BRuO(AsO4) (P-1, triclinic) / ML-r2SCAN meta-GGA / formation enthalpy: -1.52 eV/atom
YAcGaN3 (C2/c, monoclinic) / ML-r2SCAN+rVV10 / average LTC at 300 K excluding isotope scattering, from r2SCAN Boltzmann transport calculations: 3.6 W/(m K)
film of Rh(111) on Sc2O3(110) (bixbyite structure) / ML-r2SCAN+rVV10 (remark: this method failed a lab check) / ideal work of separation (W_sep): 1.52 J/m2
Pm-3m VIr3(111) on P3121 GaPO4(0001) / ML-r2SCAN+rVV10 (remark: this method failed a lab check) / separation work: 2.29 J/m2
IrGe2(001) slab (Pmmn, orthorhombic) / ML-BEEF-vdW, on RPBE's structures / energy of adsorption Ead of hydrogen at the BEEF-vdW level: -0.17 eV
KPt2Bi2 (C2/m), Bi and Pt on each other's sites, charge: 0 / ML-r2SCAN+rVV10 / ΔE for site exchange of a nearby atom pair: 1.81 eV
CuAuRh2O4 (P-6m2, hexagonal) / ML-r2SCAN meta-GGA / electronic contribution to the dielectric constant from r2SCAN: 10.9
SnO2 (P42/mnm), O migration by the vacancy mechanism, charge: -2, path: the easiest / ML-HSE06 on a learned potential's paths / Em: 1.38 eV
Ru4Si3(001) [Pnma]/SrAl4O7(110) [C2/c] interface, coincidence cell 2 / ML-r2SCAN+rVV10 (remark: this method failed a lab check) / separation work: 1.82 J/m2
Ba3Zr3As6Se16O8 (P-3m1) / ML-HSE06 hybrid DFT / estimated bandgap: 1.78 eV
SrMg2As2(10-11) [P-3m1]/TiO2(101) [P4_2/mnm] heterostructure / ML-r2SCAN+rVV10 with HSE06 band edges / valence band offset (film relative to the substrate): 2.74 eV
Ba2Sr2Ca15 (R-3m, rhombohedral) / ML-r2SCAN meta-GGA / formation enthalpy: 0.02 eV/atom
HfZr4NbRh6 (Immm, orthorhombic) / ML-r2SCAN meta-GGA / elastic shear modulus: 55 GPa
Pd(Cr) alloy at 650 K / ML-r2SCAN meta-GGA / Gibbs energy of GB segregation: -0.06 eV
KMgF3(110) [Pm-3m]/TiH2(101) [I4/mmm] interface / ML-r2SCAN+rVV10 (remark: this method failed a lab check) / separation work: 0.83 J/m2
Ti6Co5B2MoW(110) slab (P2/c, monoclinic) / ML-r2SCAN meta-GGA / work function: 3.88 eV
BPb14I14O8 (P2_1, monoclinic) / ML-r2SCAN+rVV10 / formation enthalpy: -1.06 eV/atom
ZnGa2GeP4 (I-4, tetragonal) / ML-r2SCAN+rVV10 / formation enthalpy: -0.39 eV/atom
Sr2SnN (Cmcm, orthorhombic) / ML-r2SCAN meta-GGA / resistivity ρ at 300 K: 70 μΩ cm
a-H-Mg (41 at.% Mg, balance H, 1.769 g/cm3) / ML-r2SCAN meta-GGA (remark: a learned potential made the glass) / static dielectric constant: 8.9
Ca2GaAl2 (C2/m) / ML-r2SCAN meta-GGA / resistivity ρ at 300 K: 38.5 μΩ cm
La3Rh2Ga7 (R-3m, rhombohedral) / ML-r2SCAN meta-GGA / ωp: 3.47 eV
MnPdAl (P4/mmm) / ML-r2SCAN meta-GGA / formation enthalpy: -0.58 eV/atom
Mn2CoIn (F-43m, cubic) / ML-r2SCAN meta-GGA / elastic shear modulus: 56 GPa
La3Lu5Pd4 (Pmm2) / ML-r2SCAN meta-GGA / resistivity ρ at 300 K: 118 μΩ cm
Gd2UHfO8 (Pmm2, orthorhombic) / ML-r2SCAN meta-GGA / formation enthalpy: -3.70 eV/atom
amorphous SiO2/HfO2 with an oxide layer of 75% C and 25% Ho / ML-r2SCAN meta-GGA (remark: a learned potential made the glass; this method failed a lab check; the HfO2 is largely crystalline) / shift in threshold voltage: -0.487 V
Hf2TeSe(0001) slab (P-6m2, hexagonal) / an ML model of the study of adsorption in HSE06+D4 (starting from r2SCAN's structures) / energy of adsorption of OH from the D4-corrected HSE06 hybrid functional: -2.62 eV
CoSi/SiGe(001) metal-semiconductor junction / ML-r2SCAN meta-GGA / specific interface energy γi: 1.68 J/m2
Rb2Sn2S3 (C2/c, monoclinic) / ML-r2SCAN and r2SCAN+rVV10 / optical permittivity ε_opt: 5.10
Ca3MnTe4 (P1), Ca and Mn on each other's sites, charge: 0 / ML-r2SCAN+rVV10 / ΔE for site exchange of a nearby atom pair: 0.20 eV
ScZrAgPd (F-43m, cubic), neutral missing palladium atom, Pd-rich regime / ML-r2SCAN meta-GGA / E_form: 2.42 eV